ML estimates for real and hypothetical materials (not simulated directly).

[ML-r²SCAN shifted to the HSE06 gap] Pt2Bi14Al3O8Cl15 (space group R-3): refractive index nc at 589 nm = 2.7